Estimated by a model fitted to DFT

ML-predicted HSE06 run on 3C-SiC, Sc-on-C substitution with an interstitial F atom as its nearest neighbour finished: Fermi-level-dependent binding energy at the valence band's top = 1.35 eV
estimated HSE06 run on polar orthorhombic HfO2, single Li atom replacing Hf paired with the O_i defect at nearest-neighbour distance finished: Fermi-level-dependent binding energy at the conduction band's bottom = -0.27 eV
ML-HSE06 run on α-quartz SiO2 (P3221), first-neighbour pair formed by substitutional Nb on the Si site and the H_i defect finished: pair binding energy for a Fermi level at the conduction band's bottom = -0.11 eV
estimated HSE06 run on wurtzite GaN, Si atom occupying a Ga site paired with a Cl interstitial finished: binding energy (Fermi level at the valence band's top) = -0.36 eV